{"formula": "orthorhombic MnO7SbY2", "sg": "Imma", "xc": "ML-r2SCAN+U", "distance to the next valence band of its spin [eV]": 0.600}